Estimates for ideal, clean interfaces

Calculations on I-42d CuInS2(110) on I4/mcm AgAuF4(110) with estimated r2SCAN+rVV10 yield a work of separation of 0.86 J/m². With estimated r2SCAN+rVV10, we obtain for a film of R-3m Bi4Se3(0001) on Im-3m Mo(111) a work of separation of 2.15 J/m². Calculations on P21/c MoO2(010) on P-3m1 Ba3MgNb2O9(0001) with estimated r2SCAN+rVV10 (remark: this method failed a lab check: work of separation) yield a work of separation of 1.2 J/m². With estimated r2SCAN+rVV10, we obtain for I4/mcm Ta2B(001) on Pm-3m BaSnO3(100) (remark: this method failed a lab check: work of separation) a work of separation of 3.53 J/m². Calculations on I4/mmm WSi2(001) on Pnma PtSi(100) with estimated r2SCAN+rVV10 yield a work of separation of 3.38 J/m². Calculations on P-6m2 MoP(10-10) on P21/c TaON(100) with estimated r2SCAN+rVV10 (remark: this method failed a lab check: work of separation) yield a work of separation of 1.22 J/m². Calculations on a film of R-3c NaNO3(0001) on P-3m1 MgBr2(0001) with estimated r2SCAN+rVV10 yield a work of separation of 0.16 J/m². With estimated r2SCAN+rVV10, we obtain for a film of I4/mmm ZrH2(112) on P2_1/c HfO2(10-1) (remark: this method failed a lab check: work of separation) a work of separation of 2.38 J/m². With estimated r2SCAN+rVV10, we obtain for a film of P6_3/mmc NbSe2(0001) on Pm-3n V3Sb(111) a work of separation of 2.35 J/m². With estimated r2SCAN+rVV10, we obtain for a film of I4_1/amd SrCu2O2(100) on P6_3/mmc WS2(0001) a work of separation of 0.69 J/m². With estimated r2SCAN+rVV10, we obtain for CuAu(101) on B-terminated MoB2(0001) (rhombohedral MoB2 structure) (remark: this method has passed no lab check, and failed one on pairs that react) a work of separation of 2.59 J/m². With estimated r2SCAN+rVV10, we obtain for a film of Fm-3m LaS(100) on P4_2/mnm MgTa2O6(100) (remark: this method failed a lab check: work of separation) a work of separation of 1.09 J/m².